Surrogate-model predictions

Calculations on In on Ga's site next to Mn on Ga's site in zinc-blende GaAs in F-43m with ML-HSE06 yield a binding energy Eb (neutral defects, positive = bound) of 0.07 eV.

Calculations on P migration by the interstitial mechanism in SiC in F-43m (3C, charge +1) with ML-estimated r²SCAN yield a migration barrier of 1.99 eV.

Calculations on diffusion of interstitial Fe in HfO₂ in P2₁/c (monoclinic, q = +3) with ML-predicted HSE06 yield a migration barrier of 3.37 eV.

With estimated HSE06, we obtain for the Al-O pair (AlB–ON) in c-BN a binding energy Eb (Fermi level at the valence band maximum, positive = bound) of 0.45 eV.

With ML-estimated r²SCAN, we obtain for diffusion of interstitial Zr in In₂O₃ in Ia3̄ (bixbyite, q = +2) a migration barrier of 1.79 eV.

With estimated HSE06, we obtain for Sr on Hf's site next to interstitial Cu in HfZrO4 in Pc (an ordered alloy) a binding energy Eb ((Sr(Hf)-Cuᵢ)• from Sr(Hf)′ + Cuᵢ••, positive = bound) of 0.86 eV.

Calculations on diffusion of interstitial Se in Y₃Al₅O₁₂ in Ia3̄d (garnet, q = 0) with estimated r²SCAN yield a migration barrier of 0.78 eV.

Calculations on migration of the Cu(Ga)–V(Ga) pair in GaN (q = -4) with ML-r²SCAN yield a migration barrier of 2.02 eV.

With ML-estimated HSE06, we obtain for Fe migration by the interstitial mechanism in AlN in P63mc (wurtzite, charge +3) a migration barrier of 2.05 eV.

With ML-HSE06, we obtain for the P-S pair (PGe–SGe) in zinc-blende Si₀.₅Ge₀.₅ (alloy in an ordered configuration) a binding energy Eb ((P(Ge)-S(Ge))× from P(Ge)• + S(Ge)× + e⁻, positive = bound) of 0.46 eV.

Calculations on the S-Be pair (S(Ge)–Beᵢ) in Ge with ML-HSE06 yield a binding energy Eb ((S(Ge)-Beᵢ)•• from S(Ge)× + Beᵢ••, positive = bound) of 1.36 eV.

With ML-predicted HSE06, we obtain for the C-Cl pair (CSi–ClSi) in Si (remark: shallow levels aren't counted) a trap level Et − Ev (2+/1+) of 0.24 eV.